Surrogate-model predictions

1. cubic KBr (100)/tetragonal CdZnTe2 (001) [zincblende (100)] interface: surrogate r2SCAN+rVV10 work per unit area to separate the interface into two free surfaces 0.32 J/m2
2. tetragonal Ba2Nb5O9 (001)/tetragonal AlInP2 (100) [zincblende (110)] interface: surrogate r2SCAN+rVV10 (remark: this method failed a lab check: work of separation) work per unit area to separate the interface into two free surfaces 0.92 J/m2
3. Pnma SrRuO3(010) on Pnma ZrGe(110): surrogate r2SCAN+rVV10 work per unit area to separate the interface into two free surfaces 3.15 J/m2
4. C15 NdMg2 (110)/B2 TiTc (110) interface: surrogate r2SCAN+rVV10 work per unit area to separate the interface into two free surfaces 2.92 J/m2
5. C2/m Ni3Sn4(001) on P63/mmc Sr(10-10): surrogate r2SCAN+rVV10 work per unit area to separate the interface into two free surfaces 1.72 J/m2
6. TiSi2 (010) (Cmcm)/rhombohedral BaNiF6 (10-10) interface: surrogate r2SCAN+rVV10 (remark: this method failed a lab check: work of separation) work per unit area to separate the interface into two free surfaces 3.44 J/m2
7. cubic Ti2C (110)/hexagonal AlB2 (10-11) interface: surrogate r2SCAN+rVV10 work per unit area to separate the interface into two free surfaces 4.49 J/m2
8. tetragonal MnPd (001)/rhombohedral RbPrSe2 (10-14) interface: surrogate r2SCAN+rVV10 (remark: this method failed a lab check: work of separation) work per unit area to separate the interface into two free surfaces 1.19 J/m2
9. cubic LaMg (110)/tetragonal PbTiO3 (210) interface: surrogate r2SCAN+rVV10 (remark: this method failed a lab check: work of separation) work per unit area to separate the interface into two free surfaces 2.64 J/m2
10. P63/mmc Mg(0001) on R-3m Ca2PI(0001): surrogate r2SCAN+rVV10 (remark: this method failed a lab check: work of separation) work per unit area to separate the interface into two free surfaces 0.16 J/m2
11. hexagonal SrAg5 (11-21)/trigonal BaMg2Sb2 (0001) interface: surrogate r2SCAN+rVV10 (remark: this method failed a lab check: work of separation) work per unit area to separate the interface into two free surfaces 1.08 J/m2
12. trigonal Ag2F (01-11)/tetragonal ZrH2 (101) interface: surrogate r2SCAN+rVV10 work per unit area to separate the interface into two free surfaces 2.19 J/m2